Formula & Method & Remark & Conduction-edge offset (Al0.5Zr0.5O1.27N0.32 relative to Ge) [eV] \\
\hline
amorphous Al0.5Zr0.5O1.27N0.32 on Ge & ML-r2SCAN with hybrid band edges & a learned potential made the glass; this method failed a lab check & 2.0 \\